Estimates, from a fitted model

For each compound: ML-estimated formation enthalpy [eV/at.]; ML-estimated volume per atom [Å³]; ML-estimated bulk modulus [GPa]; ML-estimated Debye temperature [K]
LaCd5 = -0.27 24.0 57 200
F$_2$N = -0.56 14.84 6.0 170
K2Dy2Ti2TeO11 = -2.88 13.41 126 470
HfTiV$_6$Cu$_6$O$_{25}$ = -2.09 12.78 85 420
Cd(CoO$_2$)$_2$ = -1.35 10.40 212 440
mercury antimonide (Hg$_2$Sb$_6$) = 0.01 28.8 42.2 140
RePd intermetallic (Pm$\bar{3}$m) = -0.03 14.52 276 380
Cs2ReBr6 = -1.27 34.3 12.8 110
Sr5Al2V4O18 = -3.07 13.93 82 440
Cl2HTl = -0.87 24.4 15.5 130
Ge$_{23}$Rb$_4$ = -0.09 23.8 53 260
LiO$_2$Au = -0.99 11.10 88 310
molybdenum bromide (MoBr$_6$) = -0.53 30.5 11.3 130
Eu$_{1.04}$Au$_{2.96}$Ag$_{0.948}$Mg intermetallic = -0.55 20.7 76 170
Sc$_2$Si$_3$IrPt$_4$ = -1.04 15.17 197 290
P4/mbm As3B2 = -0.07 15.69 76 420
IrO$_2$SCl$_6$ = -0.68 23.6 10.5 150
strontium neodymium zinc oxide (SrNd$_2$ZnO$_5$) = -3.17 14.07 126 400
barium yttrium selenide (BaY$_2$Se$_4$) = -2.25 28.4 55 240
indium selenide (In$_3$Se$_4$) = -0.61 25.9 39.4 180
BrErO = -3.28 20.0 44.9 230
Co$_3$Pd$_2$ intermetallic = -0.03 12.70 186 370
HfSeO$_5$ = -2.07 14.56 72 350
cadmium iron sulfide (CdFe$_2$S$_4$) (Fd$\bar{3}$m) = -0.61 20.3 63 270